crystal; symmetry; case; functional; remark; result
orthorhombic AsCrO3; Pnma, no. 62; -; ML-r2SCAN+U; -; predicted bandgap 1.87 eV
Be5SiB2C; I-4m2; -; ML-r2SCAN; -; shear modulus of elasticity 193 GPa
cubic Cu2GaZn; Fm-3m, no. 225; -; ML-r2SCAN; -; plasma energy ħω_p 8.69 eV
triclinic H8C7NO2; P-1, no. 2; -; ML-r2SCAN+rVV10, with PBEsol's ε∞; -; static k value 4.21
RbTlSe2; I4/mcm; (101) surface, from the bulk band edges; ML-r2SCAN+rVV10; -; IP 5.03 eV
ScTaIr6; P4/mmm; -; ML-r2SCAN; -; shear modulus of elasticity 177 GPa
Zn(0001)–single-layer Bi2Te3 interface; -; -; ML-r2SCAN+rVV10 with HSE06 band edges; this method failed a lab check; φBn -0.67 eV
triclinic C3CsLi2N9Re3Ti6; P-1, no. 2; -; ML-DD-r2SCANH with spin-orbit coupling; -; predicted bandgap 0.71 eV
hexagonal BCFe2; P63/mmc, no. 194; (10-10) facet; ML-r2SCAN; -; C adsorption energy (r2SCAN) 2.28 eV
cubic Al3BiP4; P-43m, no. 215; Al vacancy hopping, ion charge: 3, path: the easiest; ML-r2SCAN on a learned potential's paths; -; migration barrier 1.51 eV
film of Fd-3m LuRh2(100) on R-3m Bi2Te3(0001); -; -; ML-r2SCAN+rVV10 with HSE06 band edges; this method failed a lab check; φBn -0.42 eV
FrK4Na3Li4As4; P-1; -; ML-r2SCAN; -; conduction-band effective mass 0.190 m₀
La2InRh4Ge3; P-4m2; -; ML-r2SCAN; -; plasma energy ħω_p 3.73 eV
GeH31C22N5; R-3; -; ML-r2SCAN+rVV10; -; hole effective mass mh* 8.6 m₀
monoclinic Fe2SbTaTe5Y3; P21/m, no. 11; -; ML-r2SCAN+rVV10; -; B0 50.3 GPa
triclinic Co5Cr5KO16; P1, no. 1; -; ML-r2SCAN+U; -; hole effective mass mh* 9.6 m₀